Estimates from a network trained on simulations for real and hypothetical materials (not calculations)

## interface of sodium antimonate with silver antimonate, pseudomorphic on NdGaO$_{3}$(001)
an ML model of a dielectric-dependent hybrid + SOC results
remark: this method failed a lab check
conduction-band edge of AgSbO$_{3}$ above that of NaSbO$_{3}$: -1.07 eV

## K0.5Na0.5SbO3/CaGeO3 on LaAlO3(001)
an ML model of a dielectric-dependent hybrid + SOC results
remark: this method failed a lab check
conduction-band edge of CaGeO$_{3}$ above that of K$_{0.5}$Na$_{0.5}$SbO$_{3}$: 1.71 eV

## BaSnO3/Sr0.5Ca0.5HfO3 on Ba0.5Pb0.5ZrO3(001)
an ML model of a dielectric-dependent hybrid + SOC results
remark: this method failed a lab check
conduction-band edge of Sr$_{0.5}$Ca$_{0.5}$HfO$_{3}$ above that of BaSnO$_{3}$: 3.42 eV

## interface of lead metagermanate with KTa$_{x}$Sb$_{1-x}$O$_{3}$ (x = 0.75), pseudomorphic on BiScO$_{3}$(001)
an ML model of a dielectric-dependent hybrid + SOC results
remark: this method failed a lab check
conduction-band edge of KTa$_{0.75}$Sb$_{0.25}$O$_{3}$ above that of PbGeO$_{3}$: 2.05 eV

## interface of KNb$_{x}$Sb$_{1-x}$O$_{3}$ (x = 0.5) with K$_{0.5}$Ag$_{0.5}$Ta$_{0.75}$Sb$_{0.25}$O$_{3}$, pseudomorphic on K$_{0.5}$Ag$_{0.5}$Ta$_{0.75}$Sb$_{0.25}$O$_{3}$(001)
an ML model of a dielectric-dependent hybrid + SOC results
remark: this method failed a lab check
conduction-band edge of K$_{0.5}$Ag$_{0.5}$Ta$_{0.75}$Sb$_{0.25}$O$_{3}$ above that of KNb$_{0.5}$Sb$_{0.5}$O$_{3}$: -0.38 eV

## CaZr0.25Sn0.75O3/CaZrO3 on LaInO3(001)
an ML model of a dielectric-dependent hybrid + SOC results
remark: this method failed a lab check
conduction-band edge of CaZrO$_{3}$ above that of CaZr$_{0.25}$Sn$_{0.75}$O$_{3}$: 1.02 eV

## interface of K$_{x}$Na$_{1-x}$TaO$_{3}$ (x = 0.5) with BiGa$_{x}$Sc$_{1-x}$O$_{3}$ (x = 0.25), pseudomorphic on Ba$_{0.5}$Pb$_{0.5}$TiO$_{3}$(001)
an ML model of a dielectric-dependent hybrid + SOC results
remark: this method failed a lab check
conduction-band edge of BiGa$_{0.25}$Sc$_{0.75}$O$_{3}$ above that of K$_{0.5}$Na$_{0.5}$TaO$_{3}$: 0.61 eV

## Ba0.5Ca0.5TiO3/KNbO3 on Ba0.5Pb0.5TiO3(001)
an ML model of a dielectric-dependent hybrid + SOC results
remark: this method failed a lab check
conduction-band edge of KNbO$_{3}$ above that of Ba$_{0.5}$Ca$_{0.5}$TiO$_{3}$: -0.57 eV

## BaZrO3/LaAl0.25Sc0.75O3 on LaInO3(001)
an ML model of a dielectric-dependent hybrid + SOC results
remark: this method failed a lab check
conduction-band edge of LaAl$_{0.25}$Sc$_{0.75}$O$_{3}$ above that of BaZrO$_{3}$: 1.25 eV

## interface of LaAl$_{x}$Sc$_{1-x}$O$_{3}$ (x = 0.25) with strontium stannate, pseudomorphic on NaTaO$_{3}$(001)
an ML model of a dielectric-dependent hybrid + SOC results
remark: this method failed a lab check
conduction-band edge of SrSnO$_{3}$ above that of LaAl$_{0.25}$Sc$_{0.75}$O$_{3}$: -2.39 eV

## interface of β-Al$_{x}$In$_{1-x}$GaO$_{3}$ (x = 0.75) with β-AlGaO$_{3}$, pseudomorphic on β-Ga$_{2}$O$_{3}$(001)
an ML model of a dielectric-dependent hybrid + SOC results
remark: this method failed a lab check
conduction-band edge of β-AlGaO$_{3}$ above that of β-Al$_{0.75}$In$_{0.25}$GaO$_{3}$: 0.46 eV

## interface of lanthanum gallate with silver niobate, pseudomorphic on NdGaO$_{3}$(001)
an ML model of a dielectric-dependent hybrid + SOC results
remark: this method failed a lab check
conduction-band edge of AgNbO$_{3}$ above that of LaGaO$_{3}$: -2.73 eV

## interface of β-Lu$_{1.25}$La$_{0.25}$Ga$_{0.5}$O$_{3}$ with β-Al$_{x}$In$_{1-x}$GaO$_{3}$ (x = 0.75), pseudomorphic on β-Ga$_{2}$O$_{3}$($\bar{2}$01)
an ML model of a dielectric-dependent hybrid + SOC results
remark: this method failed a lab check
conduction-band edge of β-Al$_{0.75}$In$_{0.25}$GaO$_{3}$ above that of β-Lu$_{1.25}$La$_{0.25}$Ga$_{0.5}$O$_{3}$: -1.06 eV

## interface of potassium niobate with Ba$_{x}$Ca$_{1-x}$TiO$_{3}$ (x = 0.5), pseudomorphic on NaTaO$_{3}$(001)
an ML model of a dielectric-dependent hybrid + SOC results
remark: this method failed a lab check
conduction-band edge of Ba$_{0.5}$Ca$_{0.5}$TiO$_{3}$ above that of KNbO$_{3}$: 0.70 eV

## BiScO3/PbSn0.75Ti0.25O3 on LaInO3(001)
an ML model of a dielectric-dependent hybrid + SOC results
remark: this method failed a lab check
conduction-band edge of PbSn$_{0.75}$Ti$_{0.25}$O$_{3}$ above that of BiScO$_{3}$: -0.11 eV

## interface of β-AlGaO$_{3}$ with β-Al$_{0.25}$In$_{0.25}$Ga$_{1.5}$O$_{3}$, pseudomorphic on β-Al$_{0.75}$Ga$_{1.25}$O$_{3}$($\bar{2}$01)
an ML model of a dielectric-dependent hybrid + SOC results
remark: this method failed a lab check
conduction-band edge of β-Al$_{0.25}$In$_{0.25}$Ga$_{1.5}$O$_{3}$ above that of β-AlGaO$_{3}$: -0.81 eV

## interface of β-(In$_{x}$Ga$_{1-x}$)$_{2}$O$_{3}$ (x = 0.125) with β-AlIn$_{x}$Ga$_{1-x}$O$_{3}$ (x = 0.25), pseudomorphic on β-Al$_{0.75}$In$_{0.5}$Ga$_{0.75}$O$_{3}$($\bar{2}$01)
an ML model of a dielectric-dependent hybrid + SOC results
remark: this method failed a lab check
conduction-band edge of β-AlIn$_{0.25}$Ga$_{0.75}$O$_{3}$ above that of β-In$_{0.25}$Ga$_{1.75}$O$_{3}$: 0.60 eV

## SrHfO3/BiGaO3 on LaScO3(001)
an ML model of a dielectric-dependent hybrid + SOC results
remark: this method failed a lab check
conduction-band edge of BiGaO$_{3}$ above that of SrHfO$_{3}$: -2.05 eV

## interface of LaAl$_{x}$Lu$_{1-x}$O$_{3}$ (x = 0.5) with K$_{x}$Ag$_{1-x}$TaO$_{3}$ (x = 0.5), pseudomorphic on Ba$_{0.5}$Pb$_{0.5}$Hf$_{0.5}$Ti$_{0.5}$O$_{3}$(001)
an ML model of a dielectric-dependent hybrid + SOC results
remark: this method failed a lab check
conduction-band edge of K$_{0.5}$Ag$_{0.5}$TaO$_{3}$ above that of LaAl$_{0.5}$Lu$_{0.5}$O$_{3}$: -2.92 eV

## interface of yttrium indium oxide with La$_{x}$Bi$_{1-x}$LuO$_{3}$ (x = 0.5), pseudomorphic on SrTiO$_{3}$(001)
an ML model of a dielectric-dependent hybrid + SOC results
remark: this method failed a lab check
conduction-band edge of La$_{0.5}$Bi$_{0.5}$LuO$_{3}$ above that of YInO$_{3}$: -0.35 eV

## interface of lead titanate with lanthanum scandate, pseudomorphic on KTaO$_{3}$(001)
an ML model of a dielectric-dependent hybrid + SOC results
remark: this method failed a lab check
conduction-band edge of LaScO$_{3}$ above that of PbTiO$_{3}$: 2.81 eV

## PbSnO3/PbTiO3 on LaScO3(001)
an ML model of a dielectric-dependent hybrid + SOC results
remark: this method failed a lab check
conduction-band edge of PbTiO$_{3}$ above that of PbSnO$_{3}$: -0.20 eV

## interface of β-Al$_{0.75}$In$_{0.5}$Ga$_{0.75}$O$_{3}$ with β-Al$_{0.25}$In$_{0.25}$Ga$_{1.5}$O$_{3}$, pseudomorphic on β-Al$_{1.25}$In$_{0.25}$Ga$_{0.5}$O$_{3}$($\bar{2}$01)
an ML model of a dielectric-dependent hybrid + SOC results
remark: this method failed a lab check
conduction-band edge of β-Al$_{0.25}$In$_{0.25}$Ga$_{1.5}$O$_{3}$ above that of β-Al$_{0.75}$In$_{0.5}$Ga$_{0.75}$O$_{3}$: -0.06 eV

## interface of barium titanate with Ca$_{0.5}$Pb$_{0.5}$Sn$_{0.5}$Ti$_{0.5}$O$_{3}$, pseudomorphic on AgNbO$_{3}$(001)
an ML model of a dielectric-dependent hybrid + SOC results
remark: this method failed a lab check
conduction-band edge of Ca$_{0.5}$Pb$_{0.5}$Sn$_{0.5}$Ti$_{0.5}$O$_{3}$ above that of BaTiO$_{3}$: 1.16 eV

## interface of β-Al$_{x}$In$_{1-x}$GaO$_{3}$ (x = 0.75) with β-Al$_{0.25}$In$_{0.5}$Ga$_{1.25}$O$_{3}$, pseudomorphic on β-Al$_{0.5}$Ga$_{1.5}$O$_{3}$(010)
an ML model of a dielectric-dependent hybrid + SOC results
remark: this method failed a lab check
conduction-band edge of β-Al$_{0.25}$In$_{0.5}$Ga$_{1.25}$O$_{3}$ above that of β-Al$_{0.75}$In$_{0.25}$GaO$_{3}$: -0.86 eV

## interface of LaAl$_{x}$Sc$_{1-x}$O$_{3}$ (x = 0.25) with YSc$_{x}$In$_{1-x}$O$_{3}$ (x = 0.25), pseudomorphic on GdGaO$_{3}$(001)
an ML model of a dielectric-dependent hybrid + SOC results
remark: this method failed a lab check
conduction-band edge of YSc$_{0.25}$In$_{0.75}$O$_{3}$ above that of LaAl$_{0.25}$Sc$_{0.75}$O$_{3}$: -0.72 eV

## KTa0.5Sb0.5O3/Sr0.5Pb0.5Zr0.75Ti0.25O3 on KTa0.5Nb0.5O3(001)
an ML model of a dielectric-dependent hybrid + SOC results
remark: this method failed a lab check
conduction-band edge of Sr$_{0.5}$Pb$_{0.5}$Zr$_{0.75}$Ti$_{0.25}$O$_{3}$ above that of KTa$_{0.5}$Sb$_{0.5}$O$_{3}$: -0.10 eV

## interface of potassium tantalate with Sr$_{x}$Pb$_{1-x}$ZrO$_{3}$ (x = 0.5), pseudomorphic on SrTiO$_{3}$(001)
an ML model of a dielectric-dependent hybrid + SOC results
remark: this method failed a lab check
conduction-band edge of Sr$_{0.5}$Pb$_{0.5}$ZrO$_{3}$ above that of KTaO$_{3}$: 1.43 eV

## Ba0.5Ca0.5Hf0.25Sn0.75O3/KNbO3 on SrTiO3(001)
an ML model of a dielectric-dependent hybrid + SOC results
remark: this method failed a lab check
conduction-band edge of KNbO$_{3}$ above that of Ba$_{0.5}$Ca$_{0.5}$Hf$_{0.25}$Sn$_{0.75}$O$_{3}$: -2.02 eV

## interface of CaZr$_{x}$Sn$_{1-x}$O$_{3}$ (x = 0.25) with lead titanate, pseudomorphic on KTa$_{0.5}$Sb$_{0.5}$O$_{3}$(001)
an ML model of a dielectric-dependent hybrid + SOC results
remark: this method failed a lab check
conduction-band edge of PbTiO$_{3}$ above that of CaZr$_{0.25}$Sn$_{0.75}$O$_{3}$: -1.46 eV

## NaNbO3/CaSn0.25Ti0.75O3 on SrTiO3(001)
an ML model of a dielectric-dependent hybrid + SOC results
remark: this method failed a lab check
conduction-band edge of CaSn$_{0.25}$Ti$_{0.75}$O$_{3}$ above that of NaNbO$_{3}$: 0.65 eV

## interface of β-Al$_{0.25}$In$_{0.5}$Ga$_{1.25}$O$_{3}$ with β-AlIn$_{x}$Ga$_{1-x}$O$_{3}$ (x = 0.25), pseudomorphic on β-Al$_{0.75}$In$_{0.25}$GaO$_{3}$(001)
an ML model of a dielectric-dependent hybrid + SOC results
remark: this method failed a lab check
conduction-band edge of β-AlIn$_{0.25}$Ga$_{0.75}$O$_{3}$ above that of β-Al$_{0.25}$In$_{0.5}$Ga$_{1.25}$O$_{3}$: 0.73 eV